# Predictions of a model fitted to DFT for known or invented materials (not calculations)

* Mn3Al3C5 (space group Pmmm), (011) surface: ML-r2SCAN meta-GGA surface energy σ 1.60 J/m^2
* Ge (111)/Ti3Cu4 interface: ML-r2SCAN meta-GGA interfacial energy per unit area (γ_int) -0.37 J/m^2
* Rb4H2ClF (space group Pm-3n): ML-r2SCAN+rVV10 hole mass 3.11 mₑ
* La0.5Bi0.5GaO3/AgTaO3 on KTa0.25Nb0.75O3(001): an ML model of a dielectric-dependent hybrid + SOC (remark: this method failed a lab check) valence band offset (first layer relative to the second layer) 0.02 eV